Estimated by a model fitted to DFT

formula  method  remark  W_sep [J/m²]
hexagonal BaAg5(10-10)/hexagonal trititanium aluminide (10-10) interface  estimated r²SCAN+rVV10  -  2.8
Fm-3m Rh2P(111) on Cmmm CdUO4(010)  estimated r²SCAN+rVV10  this method failed a lab check: work of separation  1
trigonal CaMg2Bi2(0001)/rhombohedral RbSmS2(10-14) interface  estimated r²SCAN+rVV10  -  0.8
cubic trivanadium silicide (100)/cubic silver(111) interface  estimated r²SCAN+rVV10  -  2.5